Surrogate-model predictions for known or invented materials.

ML-HSE06+SOC run on interface of GaSb₀.₁₈₇₅As₀.₈₁₂₅ with indium phosphide, pseudomorphic on InP(001) (remark: this method failed a lab check) finished: conduction band offset ΔE_c (positive if lower in GaAs₀.₈₁₂₅Sb₀.₁₈₇₅) = 0.09 eV
ML-HSE06+SOC run on interface of Ga₀.₉₃₇₅In₀.₀₆₂₅As with Al₀.₇₅In₀.₂₅As, pseudomorphic on In₀.₂₅Al₀.₇₅P(110) (remark: this method failed a lab check) finished: conduction band offset ΔE_c (positive if lower in In₀.₀₆₂₅Ga₀.₉₃₇₅As) = -0.16 eV
ML-HSE06+SOC run on interface of In₀.₁₂₅Al₀.₅₆₂₅Ga₀.₃₁₂₅Sb with In₀.₁₈₇₅Ga₀.₈₁₂₅As₀.₂₅Sb₀.₇₅, pseudomorphic on AlSb(001) (remark: this method failed a lab check) finished: conduction band offset ΔE_c (positive if lower in In₀.₁₂₅Al₀.₅₆₂₅Ga₀.₃₁₂₅Sb) = -0.84 eV
ML-HSE06+SOC run on interface of aluminum arsenide with Ga₀.₃₇₅Al₀.₆₂₅As, pseudomorphic on InP(001) (remark: this method failed a lab check) finished: conduction band offset ΔE_c (positive if lower in AlAs) = 0.13 eV
ML-HSE06+SOC run on interface of AlSb₀.₃₁₂₅P₀.₆₈₇₅ with In₀.₄₃₇₅Al₀.₅₆₂₅As₀.₅P₀.₅, pseudomorphic on GaAs₀.₈₇₅Sb₀.₁₂₅(001) (remark: this method failed a lab check) finished: conduction band offset ΔE_c (positive if lower in AlP₀.₆₈₇₅Sb₀.₃₁₂₅) = 0.28 eV
ML-HSE06+SOC run on interface of Al₀.₆₈₇₅In₀.₃₁₂₅N with Ga₀.₆₂₅In₀.₃₇₅N, pseudomorphic on ZnO(0001) (remark: this method failed a lab check) finished: conduction band offset ΔE_c (positive if lower in In₀.₃₁₂₅Al₀.₆₈₇₅N) = -0.80 eV
ML-HSE06+SOC run on interface of In₀.₅₆₂₅Al₀.₄₃₇₅As₀.₈₇₅Sb₀.₁₂₅ with Mg₀.₇₅Zn₀.₂₅Te, pseudomorphic on CdTe(001) (remark: this method failed a lab check) finished: conduction band offset ΔE_c (positive if lower in In₀.₅₆₂₅Al₀.₄₃₇₅As₀.₈₇₅Sb₀.₁₂₅) = 1.36 eV
ML-HSE06+SOC run on interface of Al₀.₈₇₅In₀.₁₂₅As with Ga₀.₅In₀.₅P, pseudomorphic on Al₀.₃₁₂₅Ga₀.₆₈₇₅As(001) (remark: this method failed a lab check) finished: conduction band offset ΔE_c (positive if lower in In₀.₁₂₅Al₀.₈₇₅As) = -0.01 eV
ML-HSE06+SOC run on GaAs0.1875Sb0.8125/InAs on InP(001) (remark: this method failed a lab check) finished: conduction band offset ΔE_c (positive if lower in GaAs₀.₁₈₇₅Sb₀.₈₁₂₅) = -0.86 eV
ML-HSE06+SOC run on interface of Ga₀.₇₅Al₀.₂₅Sb with gallium antimonide, pseudomorphic on CdSe₀.₆₈₇₅Te₀.₃₁₂₅(110) (remark: this method failed a lab check) finished: conduction band offset ΔE_c (positive if lower in Al₀.₂₅Ga₀.₇₅Sb) = -0.19 eV
ML-HSE06+SOC run on interface of gallium antimonide with Cd₀.₆₈₇₅Zn₀.₃₁₂₅Se, pseudomorphic on InP₀.₅₆₂₅Sb₀.₄₃₇₅(110) (remark: this method failed a lab check) finished: conduction band offset ΔE_c (positive if lower in GaSb) = -0.62 eV
ML-HSE06+SOC run on interface of Mg₀.₅₆₂₅Cd₀.₄₃₇₅Se with zinc telluride, pseudomorphic on GaSb(001) (remark: this method failed a lab check) finished: conduction band offset ΔE_c (positive if lower in Cd₀.₄₃₇₅Mg₀.₅₆₂₅Se) = 0.81 eV
ML-HSE06+SOC run on interface of gallium antimonide with gallium arsenide, pseudomorphic on InP(001) (remark: this method failed a lab check) finished: conduction band offset ΔE_c (positive if lower in GaSb) = -0.64 eV
ML-HSE06+SOC run on Zn0.1875Cd0.8125Se/Hg0.3125Mg0.6875Se on MgS0.3125Te0.6875(110) (remark: this method failed a lab check) finished: conduction band offset ΔE_c (positive if lower in Zn₀.₁₈₇₅Cd₀.₈₁₂₅Se) = 0.19 eV
ML-HSE06+SOC run on interface of germanium with Al₀.₅Ga₀.₅As₀.₅₆₂₅P₀.₄₃₇₅, pseudomorphic on Si₀.₈₇₅Sn₀.₁₂₅(110) (remark: this method failed a lab check) finished: conduction band offset ΔE_c (positive if lower in Ge) = 0.16 eV
ML-HSE06+SOC run on interface of Al₀.₄₃₇₅In₀.₅₆₂₅P with germanium, pseudomorphic on GaAs(001) (remark: this method failed a lab check) finished: conduction band offset ΔE_c (positive if lower in In₀.₅₆₂₅Al₀.₄₃₇₅P) = -0.19 eV
ML-HSE06+SOC run on interface of Al₀.₁₈₇₅Ga₀.₈₁₂₅P₀.₈₇₅Sb₀.₁₂₅ with Ga₀.₈₇₅In₀.₁₂₅P, pseudomorphic on GaAs(001) (remark: this method failed a lab check) finished: conduction band offset ΔE_c (positive if lower in Al₀.₁₈₇₅Ga₀.₈₁₂₅P₀.₈₇₅Sb₀.₁₂₅) = 0.05 eV
ML-HSE06+SOC run on Al0.8125Ga0.1875As0.625Sb0.375/In0.375Al0.625As on GaAs(001) (remark: this method failed a lab check) finished: conduction band offset ΔE_c (positive if lower in Al₀.₈₁₂₅Ga₀.₁₈₇₅As₀.₆₂₅Sb₀.₃₇₅) = 0.07 eV
ML-HSE06+SOC run on interface of Ga₀.₇₅In₀.₂₅As with indium phosphide, pseudomorphic on GaSb(001) (remark: this method failed a lab check) finished: conduction band offset ΔE_c (positive if lower in In₀.₂₅Ga₀.₇₅As) = 0.37 eV
ML-HSE06+SOC run on InAs0.1875Sb0.8125/In0.75Al0.0625Ga0.1875As on GaSb(001) (remark: this method failed a lab check) finished: conduction band offset ΔE_c (positive if lower in InAs₀.₁₈₇₅Sb₀.₈₁₂₅) = -0.42 eV
ML-HSE06+SOC run on interface of silicon with Ge₀.₁₂₅Si₀.₈₇₅, pseudomorphic on Si₀.₉₃₇₅Ge₀.₀₆₂₅(001) (remark: this method failed a lab check) finished: conduction band offset ΔE_c (positive if lower in Si) = 0.07 eV
ML-HSE06+SOC run on interface of magnesium sulfide with Ga₀.₇₅Al₀.₂₅P, pseudomorphic on GaAs(001) (remark: this method failed a lab check) finished: conduction band offset ΔE_c (positive if lower in MgS) = -0.50 eV
ML-HSE06+SOC run on InAs0.9375P0.0625/InAs0.6875P0.3125 on GaSb(001) (remark: this method failed a lab check) finished: conduction band offset ΔE_c (positive if lower in InAs₀.₉₃₇₅P₀.₀₆₂₅) = 0.12 eV
ML-HSE06+SOC run on interface of Ga₀.₆₈₇₅Al₀.₃₁₂₅As with GaSb₀.₂₅As₀.₇₅, pseudomorphic on AlAs₀.₈₇₅Sb₀.₁₂₅(001) (remark: this method failed a lab check) finished: conduction band offset ΔE_c (positive if lower in Al₀.₃₁₂₅Ga₀.₆₈₇₅As) = -0.21 eV